Within ML-r2SCAN meta-GGA, amorphous SiO<sub>2</sub>/HfO<sub>2</sub> with a mixed-oxide dipole layer (50% Pb, 50% Ta) (remark: a learned potential made the glass; this method failed a lab check; the HfO2 is largely crystalline) is found to have a gate threshold voltage shift of -0.520 V.
Within ML-r2SCAN meta-GGA, a Zn<sub>6</sub>ZrY<sub>5</sub>(201) slab (Cmmm, #65) is found to have an E<sub>vac</sub> − E<sub>F</sub> of 3.48 eV.
Within ML-RPBE, a Bi<sub>6</sub>Sn<sub>9</sub>OS<sub>2</sub>(001) slab (P1, #1) is found to have a RPBE-calculated adsorption energy E<sub>ads</sub> for OH of 0.21 eV.
the junction between Al<sub>x</sub>Ga<sub>1−x</sub>N (x = 0.625) and In<sub>0.0625</sub>Al<sub>0.375</sub>Ga<sub>0.5625</sub>N (substrate: In<sub>0.3125</sub>Al<sub>0.6875</sub>N(10−10)) was studied in ML-HSE06 with spin–orbit coupling (remark: this method failed a lab check), where its conduction-band edge of In<sub>0.0625</sub>Al<sub>0.375</sub>Ga<sub>0.5625</sub>N above that of Al<sub>0.625</sub>Ga<sub>0.375</sub>N equals -0.40 eV.
Within ML-r2SCAN meta-GGA, InZnMgCa<sub>4</sub>Sr (Pmc2<sub>1</sub>, #26) is found to have a plasma energy ħω_p of 2.57 eV.
Within ML-r2SCAN+U, TaCoNaO<sub>4</sub> (P4<sub>1</sub>22, #91) is found to have a formation enthalpy of -2.44 eV/atom.
Within ML-r2SCAN+rVV10, W<sub>2</sub>C(101) on top of ZnO(0001)B, lattice match 2 (remark: this method failed a lab check) is found to have a work of separation (WoS) of 3.54 J/m2.
a MoW<sub>2</sub>(112) slab (I4/mmm, #139) was studied in ML-r2SCAN meta-GGA, where its E<sub>vac</sub> − E<sub>F</sub> equals 4.22 eV.